Neural-network predictions for materials that may not exist (not calculations).

ML-r²SCAN run on Sr-Pt-In compound Sr₃Pt₄In₄ (space group Immm) finished: R(550 nm) = 50.3 %
ML-r²SCAN run on rubidium lead technetium oxide (RbPbTcO₆) (space group P6̄2m) finished: hydrostatic piezoelectric strain coefficient (magnitude) = 0.38 pC/N
ML-r²SCAN run on barium bismuth fluoride (BaBiF₅) (space group Pbcm) finished: energy spacing of the two uppermost valence bands = 0.001 eV
ML-r²SCAN run on Er₂In₆Co₉Cu₅S₂₈ (space group P2) finished: bulk modulus (K) = 88 GPa
ML-r²SCAN run on La₄Ga₂Si₄Pd₂Pt₃ (space group Imm2) finished: abs. cross section per particle volume (small sphere in water, 400–700 nm) = 16.9 μm²/μm³
ML-r²SCAN run on CuSeO₄ (space group C2/c) finished: effective hole mass for density of states calculations = 8.2 m_e
ML-r²SCAN run on Y₂Hf₂O₅S₂ (space group I4/mmm) finished: hole effective mass including the polaron correction = 1.77 m_e
ML-r2SCAN + SOC run on AgTaOF₄ (space group P2₁/c) finished: valence-band linear Rashba/Dresselhaus spin-splitting coefficient = 0.0000 eV Å
ML-r²SCAN run on calcium palladium platinum arsenide (Ca₃Pd₉Pt₂As) (space group P3̄m1) finished: lowest bulk plasmon energy = 9.6 eV
ML-r2SCAN with HSE06 band edges run on α-Ga₂O₃(0001) covered by Zr₃Ir (remark: this method failed a lab check) finished: p-SBH = 4.57 eV
ML-r²SCAN run on BTiSbO₆ (space group P3̄1c) finished: m_h* along c = 1.44 m_e
ML-r²SCAN run on Hg₈Ge₂Se₇S₄ (space group F4̄3m) finished: maximum thickness-shear electromechanical coupling coefficient k² = 3.5 %